For Rh3C: ML-estimated highest phonon frequency ≈ 590 cm⁻¹
What's the ML-estimated highest phonon frequency of Pnma Cr0.4Mn0.6P? It's 506 cm^-1.